Surrogate-model predictions

ML-predicted HSE06 run on HfO2 (Pca21), Mg atom occupying a Hf site beside a Cd_Hf substitution finished: energy released by the reaction Cd_Hf(-2) + Mg_Hf(-2) → Cd_Hf–Mg_Hf(-4) = -0.53 eV
ML-HSE06 run on Y2O3 (Ia-3), migration of interstitial B, bixbyite, charge -1 finished: migration energy = 1.96 eV
ML-HSE06 run on 3C-GaP, nearest-neighbour configuration of the Mg-on-Ga substitution and a single Cu atom replacing Ga finished: binding energy of the pair in charge state 0 = 0.22 eV
ML-predicted r2SCAN run on BAs (F-43m), +1 state of Pd_i, zinc-blende finished: migration barrier = 1.02 eV
surrogate HSE06 run on β-Si3N4, Hf in place of one Si atom next to interstitial Fe finished: binding energy (positive if they attract) (Hf_Si(-1) + Fe_i(0) → Hf_Si–Fe_i(-1)) = 0.9 eV
ML-predicted HSE06 run on wurtzite ZnO, nearest-neighbor pair of interstitial C and S at an O site finished: binding energy (positive if they attract) (S_O(0) + C_i(+1) → S_O–C_i(+1)) = 0.04 eV
ML-HSE06 run on α-Al2O3 (R-3c), interstitial Cu next to interstitial vanadium (V, which isn't a vacancy) finished: binding energy (positive if they attract) (Cu_i(+2) + vanadium_i(+3) → Cu_i–vanadium_i(+5)) = -1.67 eV
estimated HSE06 run on HfZrO4 (Pc), Mg_Hf-Na_Hf pair, an ordered alloy finished: binding energy, neutral complex from neutral partners = 1.47 eV
ML-predicted r2SCAN run on CdTe (F-43m), Ti on interstitial sites in charge state +1, zinc-blende finished: long-range migration barrier = 1.03 eV
ML-HSE06 run on molybdenite (MoS2) (P63/mmc), first-neighbour pair formed by In on the Mo sublattice and an interstitial O atom finished: fixed-charge binding energy (q = -1) = 0.01 eV
ML-predicted HSE06 run on C (Fd-3m), Pd migration by the interstitial mechanism, diamond-cubic, charge +2 finished: hopping barrier for long-range diffusion = 3.36 eV
estimated r2SCAN run on hcp Co, Na on Co moving with a neighbouring V_Co finished: kinetic barrier to long-range diffusion = 1.3 eV
surrogate HSE06 run on 2H-WSe2 (P63/mmc), C on the W sublattice as a nearest neighbour of Re substituting for W finished: neutral complex dissociation energy = 0.96 eV
surrogate HSE06 run on wurtzite AlN (P63mc), Be_i-N_i pair finished: binding energy (positive if they attract) (Be_i(+2) + N_i(0) → Be_i–N_i(+2)) = 1 eV
estimated HSE06 run on α-quartz GeO2 (P3121), Ge_O-Na_i complex finished: binding energy (positive if they attract) (Ge_O(+1) + Na_i(+1) → Ge_O–Na_i(+2)) = 0 eV
ML-r2SCAN run on YF3 (Pnma), interstitial Pd, q = +2, orthorhombic finished: activation energy for migration = 1.81 eV